Fe<sub>4</sub>O<sub>5</sub> in C2, No. 5
functional: ML-r2SCAN+U
remark: without LO-TO splitting
highest zone-center phonon frequency: 596 cm-1

Zn0.8125Cd0.1875S0.4375Se0.5625/In0.5625Al0.4375As0.75Sb0.25 on In0.75Al0.25As(001)
functional: ML-HSE06 with spin–orbit coupling
remark: this method failed a lab check
electron barrier from the first layer into the second: 0.08 eV

LaAlO<sub>3</sub>–YAlO<sub>3</sub> heterointerface, strained to NaNbO<sub>3</sub> (001)
functional: an ML model of a dielectric-dependent hybrid with spin–orbit coupling
remark: this method failed a lab check
hole barrier from the first layer into the second: 0.24 eV

Ce<sub>4</sub>Ga<sub>2</sub>O<sub>9</sub> in P2<sub>1</sub>/c, No. 14, neutral O monovacancy, O-rich
functional: ML-r²SCAN
formation energy: 4.68 eV

CaMg<sub>5</sub>Si<sub>2</sub> in Immm, No. 71, (011)-oriented surface
functional: ML-r²SCAN
work function: 3.01 eV

MgCaIn<sub>4</sub>S<sub>8</sub> in P-4, No. 81
functional: ML-r2SCANh
formation energy: -1.11 eV/atom

Sc4N2SeS2 in C2/m, (001) surface
functional: ML-r²SCAN
surface energy: 0.66 J/m2

Mg<sub>8</sub>AlIr<sub>7</sub>F<sub>48</sub> in R-3, No. 148
functional: ML-r²SCAN
shear modulus: 27.9 GPa